## AgSbO$_{2}$ [C2/c], (22$\bar{1}$) surface plane, from the bulk band edges
ML-r2SCAN results
E$_{vac}$ − E$_{VBM}$: 5.30 eV

## I-4 Ni3P(100) on Pm-3m CsAu(110)
ML-r2SCAN+rVV10 results
remark: this method failed a lab check
ideal work of separation: 1.33 J m⁻²

## PtGa [Pnma], (011) surface
ML-RPBE results
ΔE_C (RPBE): 4.22 eV

## CeCu₃Fe₄O₁₂ [Im-3], at a temperature of 300 K
ML-r2SCAN+U results
monoisotopic lattice thermal conductivity: 9.5 W m⁻¹ K⁻¹

## Ba3Hf3Ga8Te6Se6 [I-4]
ML-r2SCAN+rVV10 results
remark: without LO-TO splitting
highest Γ-point phonon frequency: 232 cm⁻¹

## Ga$_{0.875}$In$_{0.125}$Sb/Mg$_{0.0625}$Cd$_{0.9375}$Te heterojunction, coherently strained to (110)-oriented InSb
ML-HSE06 + spin-orbit coupling results
remark: this method failed a lab check
VBO (In$_{0.125}$Ga$_{0.875}$Sb relative to Cd$_{0.9375}$Mg$_{0.0625}$Te): 0.88 eV

## amorphous Si56O38Ga6
ML-r2SCAN+rVV10 results
remark: a learned potential made the glass
Young modulus: 79 GPa

## vanadium diselenide–single-layer WSi$_{2}$N$_{4}$ interface
ML-r2SCAN+rVV10 with HSE06 band edges results
remark: this method failed a lab check
n-type SBH: 2.17 eV

## half-Heusler niobium iron antimonide (110)/tetragonal lead chlorofluoride (001) junction
ML-r2SCAN+rVV10 with HSE06 band edges results
VBO (NbFeSb relative to PbClF): 3.01 eV

## MgBeS$_{2}$ [Pmc2$_{1}$], neutral S-site vacancy (VS), S-rich limit
ML-r2SCAN results
formation energy E$_{f}$: 4.65 eV

## PrAuGe [P63/mmc]
ML-r2SCAN results
ω$_{p}$: 2.42 eV

## C$_{14}$H$_{12}$FeN$_{8}$S$_{2}$ [C2/c]
ML-r2SCAN+rVV10 results
hole effective mass: 10.2 m_e

## HfO$_{2}$-Al$_{2}$O$_{3}$-La$_{2}$O$_{3}$-Ta$_{2}$O$_{5}$ glass (22.1 mol% Al$_{2}$O$_{3}$, 9.7 mol% La$_{2}$O$_{3}$ and 6.2 mol% Ta$_{2}$O$_{5}$, balance HfO$_{2}$)
ML-r2SCAN+rVV10 results
remark: a learned potential made the glass
per-atom formation energy: -3.54 eV per atom

## Cs$_{2}$PuF$_{6}$ [P$\bar{3}$m1]
ML-HSE06 results
predicted band gap: 3.97 eV

## Ca7LaGe2P2 [R-3m]
ML-r2SCAN results
ω$_{p}$: 1.46 eV

## Fe24Ga5 [I-43m], (100) surface
ML-r2SCAN results
surface energy σ: 2.08 J m⁻²